Estimates for ideal, clean interfaces

{"compound": "anti-Ruddlesden–Popper Ca4Bi2O(001)/cubic KZnF3(100)", "method": "ML-estimated r2SCAN+rVV10", "work of separation [J/m²]": 0.93}